Machine-learning estimates, not calculations

compound & functional & remark & W$_{sep}$ [J/m²] \\
\hline
Pm-3m ZrRu(110) on P63/mmc BaNiO3(11-20) & estimated r2SCAN+rVV10 & this method failed a lab check: work of separation & 4.8 \\
P4/mmm PdHg(101) on R-3m NaYS2(0001) & estimated r2SCAN+rVV10 & this method failed a lab check: work of separation & 0.4 \\
film of Bi$_{4}$Se$_{3}$(0001) on hexagonal cadmium sulfide (0001)A & estimated r2SCAN+rVV10 & this method failed a lab check: work of separation & 0.4 \\
Pbam PbZrO3(100) on R-3m NaYS2(10-14) & estimated r2SCAN+rVV10 & - & 0.8 \\
R-3m RbHoS2(0001) on I222 Ag2BaSnS4(100) & estimated r2SCAN+rVV10 & - & 0.3 \\
P4/nmm InBi(001) on P63/mmc Re(10-10) & estimated r2SCAN+rVV10 & - & 2.2 \\
film of ruthenium aluminide (110) on Ti$_{3}$InN(110) & estimated r2SCAN+rVV10 & - & 4.7 \\
film of cadmium telluride (110) on Ag$_{2}$BaSnS$_{4}$(001) & estimated r2SCAN+rVV10 & - & 0.3 \\
film of ditantalum nitride (11-2-1) on dinickel germanide (101) & estimated r2SCAN+rVV10 & - & 3.9 \\
film of zirconium nitride (100) on titanium diantimonide (101) & estimated r2SCAN+rVV10 & - & 1.7 \\
rhodium(111) on top of antifluorite-type sodium oxide (110) & estimated r2SCAN+rVV10 & this method failed a lab check: a work of adhesion's change between two substrates & 1.4 \\
Ti(0001) on HfO2(−111) (baddeleyite structure) & estimated r2SCAN+rVV10 & this method failed a lab check: a work of adhesion's change between two substrates & 2.6 \\
P63/mmc Zn(0001) on Pm-3m HfIr3(111) & estimated r2SCAN+rVV10 & - & 3.3 \\
P-6m2 WC(10-10) on P21/c ZrO2(110) & estimated r2SCAN+rVV10 & this method failed a lab check: work of separation & 1.3 \\
film of barium antimonate (10-12) on rubidium iodide (100) & estimated r2SCAN+rVV10 & - & 0.5 \\
film of titanium diantimonide (101) on KNdTe$_{2}$(10-11) & estimated r2SCAN+rVV10 & this method failed a lab check: work of separation & 0.5 \\